Source of all values: a machine-learned model estimating the named method's output, not calculations or measurements. Some random noise has been added.

Estimated HSE06 interstitial binding energy (relative to the existing neutral cluster and a distant neutral interstitial, positive if bound) for an extra S atom between lattice sites bound to the vacancy-dopant cluster Te4V in Ge (Fd-3m): 0.8 eV.
With exchange and correlation described by estimated HSE06, the binding energy (neutral pair relative to its separate neutral parts, positive if bound) for a complex of the P-on-O substitution and Sn substituting for Sc at nearest-neighbour separation in Sc2O3 is 3.2 eV.
We report the estimated HSE06 complex binding energy (sum of the two neutral formation energies minus that of the neutral pair) for CeO2 (Fm-3m) containing Ru occupying one Ce site and Cl at an interstitial site as nearest neighbours as 1.46 eV.
In the estimated r2SCAN description of substitutional P located at the Si(110)/NbIr boundary (remark: an idealized interface), the solute segregation energy (energy with the dopant at its preferred interface site less that with it in the semiconductor) is -0.8 eV.
With estimated r2SCAN, the work of separation after relaxation for Ru(0001) bonded to BaO-ended cubic perovskite-type BaZrO3(001) with a sheet density of 6.6e14 F atoms per cm² in between (remark: not checked against measurements) is about 1.0 J/m².
The estimated r2SCAN prediction for the film-substrate work of separation (including relaxation, with the impurity remaining on the surface where it is more stable) of W-ended CuAl2-type W2B(001) covered first with Cl at a dose of 1.4e15 cm^-2 and then with Sn(100) (remark: not checked against measurements) is 0.5 J/m2.
Based on estimated HSE06, the complex binding energy (sum of the two neutral formation energies minus that of the neutral pair) for P at a site normally held by O with the Hf interstitial as its nearest neighbour in rock-salt MgO is estimated at 6.0 eV.
Note on Co(0001) on X2 oxyorthosilicate-type Y2SiO5(001) with S at a coverage of 0.18 ML where the two meet (remark: this method failed a lab check: a work of adhesion's change between two substrates): relaxed interfacial work of separation with estimated r2SCAN+rVV10 is 0.9 J/m2.
The short answer is that the estimated HSE06 binding energy (energy released when two neutral defects form a neutral pair) for As occupying one O site and an empty O lattice site on neighbouring sites in SrTiO3 is 3.0 eV.
Q: What is the estimated r2SCAN bulk-to-interface segregation energy for Ta at an interstitial site in the interfacial region of Er5Si3/Si(001) (remark: an idealized interface)? A: about -2.2 eV.
The estimated HSE06 value of the pairing energy (isolated neutral defects minus neutral pair, positive if bound) for a vacancy left by a missing S atom and the Al_Zn substitutional defect on neighbouring sites in ZnS is 0.9 eV.
